ML-r2SCAN+rVV10 gives glassy yttrium titanium aluminum oxide (Y<sub>0.56</sub>Ti<sub>0.31</sub>Al<sub>0.13</sub>O<sub>1.655</sub>) (remark: a learned potential made the glass) a density of 4.64 g/cm³.
ML-HSE predicts that VGaO<sub>4</sub> [C2/m, no. 12] has an estimated band gap of 3.79 eV.
ML-r2SCAN+rVV10 gives glassy yttrium niobium oxide (Y<sub>0.95</sub>Nb<sub>0.05</sub>O<sub>1.55</sub>) (remark: a learned potential made the glass) a density of 5.12 g/cm³.
ML-r2SCAN with HSE06 band edges predicts that interstitial H in Li4UO5 [I4/m] (remark: further charges may be stable) has a transition level above valence band (+1/0) of 2.64 eV.
ML-r2SCAN+rVV10 with HSE06 band edges predicts that R-3m SrZrN<sub>2</sub>(10-14) deposited on P4<sub>2</sub>/nmc ZrO<sub>2</sub>(001) has a valence offset (film less substrate) of 2.94 eV.
ML-r2SCAN+rVV10 with HSE06 band edges gives a Pm-3m TbZn(110) contact on Cmcm InVO<sub>4</sub>(011) (remark: this method failed a lab check; 4f levels left out) an electron barrier of 0.71 eV.
ML-GW (G0W0@r2SCAN) predicts that NaMgPO<sub>4</sub> [Pna2<sub>1</sub>, no. 33] has an estimated band gap of 8.50 eV.
ML-r2SCAN with HSE06 band edges gives HfN on Si(001) (remark: this method failed a lab check) an electron barrier of 0.49 eV.
ML-r2SCAN+rVV10 predicts that glassy hafnium titanium tantalum oxide (Hf<sub>0.54</sub>Ti<sub>0.25</sub>Ta<sub>0.21</sub>O<sub>2.105</sub>) (remark: a learned potential made the glass) has a formation energy of -3.47 eV/atom.
ML-r2SCAN+rVV10 with HSE06 band edges gives Sb(0001)/1L-α-In<sub>2</sub>Se<sub>3</sub> (octahedral In down) (remark: this method failed a lab check) an electron barrier of -0.39 eV.
ML-r2SCAN with HSE06 band edges predicts that Ni on top of Si(110), with Ga segregated at the interface (remark: this method failed a lab check) has an electron barrier of 0.58 eV.
ML-r2SCAN+rVV10 predicts that Bi<sub>2</sub>Te<sub>3</sub> [R3m, no. 160] (at 300 kelvin) has an isotopically pure lattice thermal conductivity of 1.62 W/(m K).
ML-r2SCAN+rVV10 gives Cs<sub>2</sub>ZrBr<sub>5</sub>Cl [Cmmm, no. 65] an energy of formation of -2.00 eV/atom.
ML-r²SCAN predicts that Pt4Ge5 [P-4c2] has an estimated band gap of 0.00 eV.
ML-r2SCAN+rVV10 gives CsKCBr<sub>3</sub>F<sub>5</sub> [Cmc2<sub>1</sub>, no. 36] an estimated band gap of 3.11 eV.
ML-HSE06 with spin–orbit coupling predicts that the CdSSe (Se content 37.5%)/GaAsSb (Sb content 81.25%) interface, strained to ZnTe (001) (remark: this method failed a lab check) has an electron barrier from the first layer into the second of 0.43 eV.